Estimates for ideal, clean interfaces

[surrogate r²SCAN+rVV10] Ag3Sn(001) [Pmmn] on a TiSb2(110) [I4/mcm] substrate: work of interfacial separation = 1.72 J m-2
[surrogate r²SCAN+rVV10] YB4(001) [P4/mbm] on a Cu2ZnGeS4(110) [I-42m] substrate (remark: this method failed a lab check: work of separation): work of interfacial separation = 1.74 J m-2
[surrogate r²SCAN+rVV10] Nb(110) [Im-3m] on a CuBS2(101) [I-42d] substrate (remark: this method failed a lab check: work of separation): work of interfacial separation = 2.8 J m-2
[surrogate r²SCAN+rVV10] NbP(103) [I4_1md] on a MoSi2(110) [I4/mmm] substrate: work of interfacial separation = 2.66 J m-2
[surrogate r²SCAN+rVV10] NdTe(100) [Fm-3m] on a SnO2(100) [P4_2/mnm] substrate (remark: this method failed a lab check: work of separation): work of interfacial separation = 1.83 J m-2
[surrogate r²SCAN+rVV10] R-3m PdCoO2(0001) on Pm-3m Pd3Sn(111): work of interfacial separation = 4.11 J m-2
[surrogate r²SCAN+rVV10] Al2SiO5(001)–Cr(110) interface (remark: this method failed a lab check: a work of adhesion's change between two substrates): work of separation (WoS) = 1.56 J m-2
[surrogate r²SCAN+rVV10] LaMg(100) [Pm-3m] on a LaGa2(10-12) [P6/mmm] substrate: work of interfacial separation = 2.11 J m-2
[surrogate r²SCAN+rVV10] YScO3(110) [Pnma] on a BiVO4(010) [Pbcn] substrate: work of interfacial separation = 1.6 J m-2
[surrogate r²SCAN+rVV10] TiSe2(0001) [P-3m1] on a Ti(0001) [P6_3/mmc] substrate: work of interfacial separation = 2.67 J m-2
[surrogate r²SCAN+rVV10] TiRu(111) [Pm-3m] on a FeNi3(111) [Pm-3m] substrate: work of interfacial separation = 4.31 J m-2
[surrogate r²SCAN+rVV10] P63/mmc Ti2GaN(0001) on Fd-3m C(111) (remark: this method failed a lab check: work of separation): work of interfacial separation = 7.08 J m-2
[surrogate r²SCAN+rVV10] CdS(100) [F-43m] on an AlInP2(001) [P-4m2] [zincblende (100)] substrate: work of interfacial separation = 2.15 J m-2
[surrogate r²SCAN+rVV10] Pnma CaZrO3(100) on Fm-3m NaCl(100): work of interfacial separation = 0.49 J m-2
[surrogate r²SCAN+rVV10] IrO2(110) [P4_2/mnm] on a RuTe2(100) [Pa-3] substrate (remark: this method failed a lab check: work of separation): work of interfacial separation = 2.01 J m-2
[surrogate r²SCAN+rVV10] LaYO3(001) [Pnma] on a Sr2B2O5(001) [P2_1/c] substrate: work of interfacial separation = 1.06 J m-2
[surrogate r²SCAN+rVV10] Ni3Si(110) [Pm-3m] on a Cu3Al(001) [Pmmn] substrate: work of interfacial separation = 4.19 J m-2
[surrogate r²SCAN+rVV10] TiW(110) [Fd-3m] [bcc (110)] on an YF3(010) [Pnma] substrate (remark: this method failed a lab check: work of separation): work of interfacial separation = 0.97 J m-2
[surrogate r²SCAN+rVV10] V(100) [Im-3m] on a MoO3(100) [Pnma] substrate (remark: this method failed a lab check: work of separation): work of interfacial separation = 2.92 J m-2
[surrogate r²SCAN+rVV10] Ca3SnO(110) [Pm-3m] on a Mg2Sn(110) [Fm-3m] substrate: work of interfacial separation = 1.15 J m-2
[surrogate r²SCAN+rVV10] LuMg(111) [Pm-3m] on a MoS2(0001) [P6_3/mmc] substrate (remark: this method failed a lab check: work of separation): work of interfacial separation = 1.63 J m-2
[surrogate r²SCAN+rVV10] MoGe2(001) [Pnma] on a ZrO2(001) [P4_2/nmc] substrate (remark: this method failed a lab check: work of separation): work of interfacial separation = 1.49 J m-2
[surrogate r²SCAN+rVV10] Pt(110) [Fm-3m] on a ZnS(100) [F-43m] substrate (remark: this method failed a lab check: work of separation): work of interfacial separation = 2.11 J m-2
[surrogate r²SCAN+rVV10] Fm-3m Fe3Al(100) on Fm-3m Pt(110): work of interfacial separation = 5.48 J m-2
[surrogate r²SCAN+rVV10] P4/mmm BaNb4O6(100) on Fm-3m PbS(100) (remark: this method failed a lab check: work of separation): work of interfacial separation = 1.65 J m-2
[surrogate r²SCAN+rVV10] NbIr(100) [P4/mmm] on a Gd2BiO2(101) [I4/mmm] substrate: work of interfacial separation = 2.67 J m-2
[surrogate r²SCAN+rVV10] Pd(110) [Fm-3m] on a TlErS2(0001) [R-3m] substrate (remark: this method failed a lab check: work of separation): work of interfacial separation = 1.38 J m-2
[surrogate r²SCAN+rVV10] RhSi(100) [P2_13] on a Ba2ZnAs2(110) [Ibam] substrate (remark: this method failed a lab check: work of separation): work of interfacial separation = 1.19 J m-2
[surrogate r²SCAN+rVV10] Ni2B(101) [I4/mcm] on a Co(10-10) [P6_3/mmc] substrate: work of interfacial separation = 4.09 J m-2
[surrogate r²SCAN+rVV10] NbIr(101) [P4/mmm] on a Pt(110) [Fm-3m] substrate: work of interfacial separation = 4.78 J m-2
[surrogate r²SCAN+rVV10] Cu(111) [Fm-3m] on a TiAl3(001) [I4/mmm] substrate: work of interfacial separation = 3.48 J m-2
[surrogate r²SCAN+rVV10] P213 CoSi(111) on Pm-3m Ti3InN(111): work of interfacial separation = 4.52 J m-2